# Values estimated by a neural network for possibly hypothetical materials (not first-principles results)

When R-3m Ba2NF(10-14) on a F-43m VFeSb(110) substrate is calculated with ML-r²SCAN+rVV10 with HSE06 band edges, the valence band offset ΔEv (positive if lower in VFeSb) is -0.60 eV.
When I-43m Li3NbO4(110) on a P-3m1 SrMg2Sb2(0001) substrate is calculated with ML-r²SCAN+rVV10 with HSE06 band edges, the valence band offset ΔEv (positive if lower in SrMg2Sb2) is -4.39 eV.
We ran ML-r²SCAN+rVV10 with HSE06 band edges on Cmcm Sr3Sn2O7(100) on a Cmc21 SrBi2Ta2O9(100) substrate and found that its valence band offset ΔEv (positive if lower in SrBi2Ta2O9) is -0.14 eV.
When R-3 YI3(0001) on a Pnma LaGaO3(100) substrate is calculated with ML-r²SCAN+rVV10 with HSE06 band edges, the valence band offset ΔEv (positive if lower in LaGaO3) is 0.58 eV.
When F-43m BN(100) on a Fm-3m BaS(100) substrate is calculated with ML-r²SCAN+rVV10 with HSE06 band edges, the valence band offset ΔEv (positive if lower in BaS) is 0.30 eV.
We ran ML-r²SCAN+rVV10 with HSE06 band edges on P-3m1 Ge2Sb2Te5(0001) on I-42m Ag2ZnSnS4(001) and found that its valence band offset ΔEv (positive if lower in Ag2ZnSnS4) is 0.41 eV.
We ran ML-r²SCAN+rVV10 with HSE06 band edges on P63/mmc MgMoN2(10-10) on a P-3m1 HfSe2(0001) substrate and found that its valence band offset ΔEv (positive if lower in HfSe2) is 1.01 eV.
When Fm-3m PrN(100) on Pm-3m SrTiO3(100) is calculated with ML-r²SCAN+rVV10 with HSE06 band edges (remark: 4f levels left out), the valence band offset ΔEv (positive if lower in SrTiO3) is 1.73 eV.
When Fd-3m La2Zr2O7(110) on a Pnma GeS(100) substrate is calculated with ML-r²SCAN+rVV10 with HSE06 band edges, the valence band offset ΔEv (positive if lower in GeS) is -2.70 eV.
We ran ML-r²SCAN+rVV10 with HSE06 band edges on Immm LiC(101) on a Pbam Pb3O4(100) substrate and found that its valence band offset ΔEv (positive if lower in Pb3O4) is -0.74 eV.
When R-3 CaMgC2O6(10-14) on Pbam PbZrO3(100) is calculated with ML-r²SCAN+rVV10 with HSE06 band edges, the valence band offset ΔEv (positive if lower in PbZrO3) is -2.52 eV.
We ran ML-r²SCAN+rVV10 with HSE06 band edges on Fm-3m Na2Te(110) on Pnna GeAsSe(001) and found that its valence band offset ΔEv (positive if lower in GeAsSe) is 0.71 eV.
We ran ML-r²SCAN+rVV10 with HSE06 band edges on P42/nmc ZrO2(100) on a R3m GeTe(11-20) substrate and found that its valence band offset ΔEv (positive if lower in GeTe) is -3.95 eV.
When I4/mmm Sr2ZnN2(110) on a Pnma SrZrO3(101) substrate is calculated with ML-r²SCAN+rVV10 with HSE06 band edges, the valence band offset ΔEv (positive if lower in SrZrO3) is 1.92 eV.
When Fm-3m BaF2(111) on P63/mmc MoTe2(0001) is calculated with ML-r²SCAN+rVV10 with HSE06 band edges, the valence band offset ΔEv (positive if lower in MoTe2) is -4.02 eV.
When Fddd RuGa2(111) on a P-6m2 InSe(0001) substrate is calculated with ML-r²SCAN+rVV10 with HSE06 band edges, the valence band offset ΔEv (positive if lower in InSe) is 1.40 eV.
When R-3c GaBO3(10-14) on a Pmn21 AgCd2GaS4(100) substrate is calculated with ML-r²SCAN+rVV10 with HSE06 band edges, the valence band offset ΔEv (positive if lower in AgCd2GaS4) is -2.56 eV.
When Fd-3m MgAl2O4(110) on an I-42d ZnSiAs2(110) substrate is calculated with ML-r²SCAN+rVV10 with HSE06 band edges, the valence band offset ΔEv (positive if lower in ZnSiAs2) is -4.07 eV.
We ran ML-r²SCAN+rVV10 with HSE06 band edges on Pnma PbCl2(101) on a Pbcm TlF(001) substrate and found that its valence band offset ΔEv (positive if lower in TlF) is -0.87 eV.
When P-3m1 HfS2(0001) on a Cmme Pb2OClF(001) substrate is calculated with ML-r²SCAN+rVV10 with HSE06 band edges, the valence band offset ΔEv (positive if lower in Pb2OClF) is 0.15 eV.
When Cmcm CaPtO3(001) on P42/mnm CoF2(100) is calculated with ML-r²SCAN+rVV10 with HSE06 band edges, the valence band offset ΔEv (positive if lower in CoF2) is 0.81 eV.
When F-43m BAs(110) on a P6322 BaAl2O4(0001) substrate is calculated with ML-r²SCAN+rVV10 with HSE06 band edges, the valence band offset ΔEv (positive if lower in BaAl2O4) is 3.10 eV.
We ran ML-r²SCAN+rVV10 with HSE06 band edges on P212121 GeF2(011) on a Pmc21 AlInN2(010) [wurtzite (10-10)] substrate, coincidence cell 2 and found that its valence band offset ΔEv (positive if lower in AlInN2) is -0.32 eV.
When Fm-3m SnTe(100) on R-3c Al2O3(11-23) is calculated with ML-r²SCAN+rVV10 with HSE06 band edges, the valence band offset ΔEv (positive if lower in Al2O3) is 3.93 eV.